These calculated values have been blurred a little, so none is exact

We ran approximate HSE06 on a H atom at an interstitial site beside B substituting for Si in beta-Si3N4 and found that its energy released by the reaction B_Si(-1) + H_i(-1) → B_Si–H_i(-2) is -0.49 eV.

When As on Si's site next to vanadium (V, which isn't a vacancy) on Si's site in 4H-SiC in P63mc is calculated with approximate HSE06, the binding energy (positive if they attract) (As_Si(+1) + vanadium_Si(-1) → As_Si–vanadium_Si(0)) is 0.12 eV.

When N on the P site paired with a H interstitial in zinc-blende GaP is calculated with approximate HSE06, the binding energy for N_P(0) + H_i(0) → N_P–H_i(0) is 1.53 eV.

We ran approximate HSE06 on C on Al's site next to Y on Al's site in alpha-Al2O3 and found that its thermodynamic charge transition level (0/-1) from the valence band is 4.71 eV.

When Pt_i carrying total charge 0 in AlN in P63mc (wurtzite) is calculated with approximate HSE06, the rate-limiting migration barrier (within the (0 0 1) plane) is 0.9 eV.

We ran approximate HSE06 on substitutional C on the Si site paired with an extra Li atom between lattice sites at nearest-neighbour distance in quartz (SiO2) in P3221 (remark: C_Si–Li_i can rearrange into a lower defect; the host may rearrange around Li_i(-1)) and found that its complex binding energy, C_Si(0) + Li_i(-1) → C_Si–Li_i(-1) is 2.68 eV.

When Ca on the Y site next to a H interstitial in bixbyite Y2O3 is calculated with approximate HSE06, the +1/0 level below the conduction band minimum is 4.29 eV.

When C on Si's site next to P on Si's site in diamond cubic Si is calculated with approximate HSE06, the fixed-charge binding energy for C_Si(0) + P_Si(+1) → C_Si–P_Si(+1) is -1.07 eV.

When the Y_Ge-H_i pair in alpha-quartz GeO2 in P3121 is calculated with approximate HSE06 (remark: Y_Ge can rearrange into a lower defect), the binding energy for Y_Ge(0) + H_i(+1) → Y_Ge–H_i(+1) is 1 eV.

We ran approximate HSE06 on Ti on Hf's site next to Zr on Hf's site in o-HfO2 in Pca21 and found that its neutral binding energy is -0.16 eV.

When the O vacancy directly beside a vacancy on the O sublattice in beta-Ga2O3 in C2/m is calculated with approximate HSE06, the energy of the +2/0 transition above the valence band top is 2.56 eV.

We ran approximate HSE06 on a complex of oxygen at a nitrogen site and oxygen replacing a nitrogen atom in wurtzite GaN and found that its complex binding energy with E_F at the valence band's top is -0.64 eV.